Estimates, from a fitted model

For each compound: ML-estimated band gap [eV]; ML-estimated highest optical mode frequency [meV]; ML-estimated thermal conductivity [W/(m K)]
Ag₃Sb₀.₁As₀.₉S₃ | 2.05 45 0.302
Nb₄C₂S₁₁ | 1.25 130 3.79
Ag₃PSe₃ | 1.99 48 0.313
Ta₃F₈ (No. 164) | 1.60 76 3.25
NaAgS₀.₉₈Se₀.₀₂ | 1.65 31 0.76
Gd₂Zn₄Fe₃S₂O₉ | 1.69 84 3.12
K₂HgSnTe₄ | 1.11 24 0.53
Rb2ZrI4Br2 | 2.24 26 0.470
Zn₂Mo₂WSO₁₃ | 3.30 140 1.72
Ba₀.₁₃TiPb₀.₈₇O₃ | 3.57 93 2.12
CuGa₀.₈In₀.₂Se₂ | 1.50 32 3.43
PSeMg | 1.97 51 4.09
PbTa₂P₂O₁₁ (No. 8) | 3.77 150 2.15
Sr2MnTe4O12 | 2.84 94 1.22
Rb2AgTmCl6 | 4.98 37 0.55
AlAgHg₂Se₄ | 0.97 45 0.499
Os₀.₉Ir₀.₁O₄ | 1.81 130 3.27
InP₀.₉Sb₀.₁ | 1.12 40 14.0
BaLiTlSiS4 | 3.12 70 0.80
Sr₃CoAs₀.₁Sb₁.₉O₉ | 2.85 96 2.29
ordered Cd₀.₂₅Hg₀.₇₅S | 1.09 38 1.09
SiC₀.₉₅Ge₀.₀₅ | 2.76 110 142
Sr₃Si₂Ag₂S₈ | 3.13 67 0.70
Ba₃Dy₂P₄Se₁₆ | 2.18 55 0.73
KTb₁.₉₂Gd₀.₀₈Ag₃Te₅ | 1.19 21 0.58
Cs₄In₁₀H₄O₁₉ | 3.22 190 2.39
Ba₂Ti₄O₉F₂ | 3.20 110 2.06
Hg₃H₄Se₂O₁₁ | 3.45 260 1.31
Sn₂SbS₀.₈₂Se₁.₁₈I₃ | 1.55 32 0.451
Be₀.₇Cd₀.₃GeAs₂ | 1.29 64 6.8
Ca4NbGa0.92Co0.08O8 (P21/c) | 3.29 97 1.84
CaCdS₂ | 3.16 35 2.40